Estimates from a network trained on simulations for known or invented materials (not calculations).

When Prussian blue analogue CdPd(CN)$_6$ is calculated with ML-r²SCAN, the ε$_s$ is 3.8.
We ran ML-r²SCAN, with HSE06's ε∞ on triclinic Ca$_4$La$_2$Bi$_2$Mg$_3$NiNb$_4$O$_{24}$ (space group P$\bar{1}$) and found that its ε$_s$ is 39.
We ran ML-r²SCAN and HSE06 on PbCr2SeO8 (space group Cmmm) and found that its ε$_s$ is 14.
When orthorhombic CaV$_2$O$_4$ (space group C222$_1$) is calculated with ML-r²SCAN+U and HSE06, the ε$_s$ is 15.
When Al3Cr5Co2H10O20 (space group Pc) is calculated with ML-r²SCAN+U and HSE06, the ε$_s$ is 9.
We ran ML-r²SCAN and r²SCAN+rVV10 on Nd3SbSe3 (space group R3c) and found that its ε$_s$ is 25.
We ran ML-r²SCAN and r²SCAN+rVV10 on Sr2Cd3TeS4 (space group I-4m2) and found that its ε$_s$ is 14.
When triclinic C$_{10}$H$_{19}$N$_2$O$_5$P (space group P$\bar{1}$) is calculated with ML-r²SCAN, the ε$_s$ is 4.0.
We ran ML-r²SCAN on orthorhombic Ra$_3$YN$_7$O$_{22}$ (space group Pnc2) and found that its ε$_s$ is 6.4.
When Sr2GeTeSe2S (space group Pm) is calculated with ML-r²SCAN and r²SCAN+rVV10, the ε$_s$ is 13.
When cubic Mg$_4$P$_2$Te (space group Fd$\bar{3}$m) is calculated with ML-HSEsol, the ε$_s$ is 11.
When cubic CdTe (space group Fm$\bar{3}$m) is calculated with ML-HSEsol, the ε$_s$ is 32.
When orthorhombic Zr$_4$O$_5$N$_2$ (space group Amm2) is calculated with ML-r²SCAN, the ε$_s$ is 24.
We ran ML-r²SCAN on orthorhombic Y$_2$O$_2$S (space group Immm) and found that its ε$_s$ is 14.
When hexagonal Dy(OH)$_3$ (space group P6$_3$/m) is calculated with ML-r²SCAN, the ε$_s$ is 13.
We ran ML-r²SCAN and r²SCAN+rVV10 on triclinic Mg$_3$SiPN$_5$ (space group P1) and found that its ε$_s$ is 8.